Machine-learning estimates for possibly hypothetical materials (not first-principles results):

Compound & Symmetry & Case & Theory & Remark & Result \\
\hline
ZnSTe (37.5% Te)/GaAs on GaAs(110) & - & - & ML-HSE06 + SOC & this method failed a lab check & electron barrier from the first layer into the second -0.2 eV \\
I41/amd TaBO4(110) on P42/nmc ZrO2(001) & - & - & ML-r2SCAN+rVV10 with HSE06 band edges & - & valence offset (film less substrate) 0.4 eV \\
Y2O3(110)/Sb(0001) interface & - & - & ML-r2SCAN+rVV10 & this method failed a lab check & work of separation 0.5 J/m² \\
Au(001) on TiSi2(010) (C54 structure) & - & - & ML-r2SCAN+rVV10 & this method failed a lab check & work of separation 2.8 J/m² \\
Ba3Ti2RuO9 & C2/m, monoclinic & neutral Ru vacancy, Ru-rich & ML-r²SCAN & - & defect formation energy 2.6 eV \\
amorphous 21.9In2O3·41.3SnO2·29.7MgO·7.1B2O3 & - & - & ML-r2SCAN+rVV10 & a learned potential made the glass & formation energy -2.1 eV/atom \\
amorphous 58.7MgO·25La2O3·16.2GeO2 & - & - & ML-r²SCAN & a learned potential made the glass & formation energy -3.1 eV/atom \\
a-La0.7In0.3O1.5/GaN gate stack & - & - & ML-r2SCAN with hybrid band edges & a learned potential made the glass; this method failed a lab check & electron barrier 0.5 eV \\
Pd3Lu in contact with a-SiO2 & - & - & ML-r²SCAN & a learned potential made the glass; this method failed a lab check & effective work function 4.2 eV \\
amorphous 51.6SnO2·33.7ZrO2·5.3Ga2O3·9.5ZnO & - & - & ML-r²SCAN & a learned potential made the glass & static dielectric constant 17 \\
YScO2Se & P2_1/m, monoclinic & F on the Se site, defect formation energy minimized over growth conditions & ML-r2SCAN with HSE06 band edges & further charges may be stable & formation energy with Fermi level in mid gap 0.9 eV \\
H18C12SN4O & P-1, triclinic & - & ML-r2SCAN0 & - & electronic permittivity 2.7 \\
Na2Mo2O7 & Imma, orthorhombic & - & ML-r²SCAN & - & static permittivity 17 \\
Bi2Se3 & C2/m, monoclinic & F on the Se site & ML-r2SCAN+rVV10 with HSE06 band edges & further charges may be stable & transition level above valence band (+1/0) 0.8 eV \\
SnZr in contact with a-Al2O3, with 7 interfacial O atoms per nm² & - & - & ML-r²SCAN & a learned potential made the glass; this method failed a lab check & effective work function 4.3 eV \\
monoclinic InNbO4(110)/cubic GaSb(110) stack & - & - & ML-r2SCAN+rVV10 with HSE06 band edges & - & valence offset (film less substrate) -3.6 eV \\
amorphous SiO2/HfO2 with an oxide layer of 75% Te and 25% Li & - & - & ML-r²SCAN & a learned potential made the glass; this method failed a lab check; the HfO2 is largely crystalline & threshold shift -0.97 V \\
ScBe2Ge2Au2 & P4_2, tetragonal & - & ML-r²SCAN & - & shear modulus 41 GPa \\
P4/nmm LaCuOS(001) on F-43m ZnS(100) & - & - & ML-r2SCAN+rVV10 & this method failed a lab check & work of separation 1.3 J/m² \\
interface between C49-TiSi2 and AlN(10-10) & - & - & ML-r²SCAN & - & interface energy 2.1 J/m² \\
CaF2-type NiSi2(110)/orthorhombic Si2CN4(100) stack & - & - & ML-r2SCAN+rVV10 with HSE06 band edges & this method failed a lab check & electron barrier 3.2 eV \\
DyCoGa5 & P4/mmm & (110) surface & ML-GGA-PBEsol & - & work function 4.1 eV \\
HgIn4P4S & R3m, rhombohedral & Mg on the In site & ML-HSE06 & further charges may be stable & transition level above valence band (0/-1) 0.0 eV \\
Ga & Fm-3m, cubic & dilute Mn solute & ML-r²SCAN & - & heat of solution from its element -0.3 eV \\
hexagonal Ta2AlC(0001)/rhombohedral ZrCl2(0001) stack, coincidence cell 2 & - & - & ML-r2SCAN+rVV10 with HSE06 band edges & this method failed a lab check & electron barrier 1.1 eV \\
Sc & P6_3/mmc, hexagonal & dilute Ge solute & ML-r²SCAN & - & heat of solution from its element -1.6 eV \\
Ag3Mg6Sc(PO4)6 & I-4, tetragonal & - & ML-r²SCAN & - & electronic permittivity 2.8 \\
K3Sb & Fm-3m, cubic & Se on the Sb site & ML-HSE06 & further charges may be stable & transition level above valence band (+1/0) 1.5 eV \\
ZnCd3Te4 & P-43m & (210) surface, from the bulk band edges & ML-HSE06 & - & ionization potential 5.8 eV \\
Ni12CuGa3 & P4/mmm & - & ML-r²SCAN & - & estimated band gap 0.0 eV \\
Sc2NiIn & P4/mmm, tetragonal & neutral Ni vacancy, Ni-rich & ML-r²SCAN & - & defect formation energy 1.3 eV \\
TeO2(101)/Cr(110) interface & - & - & ML-r2SCAN+rVV10 with HSE06 band edges & - & electron barrier 1.6 eV \\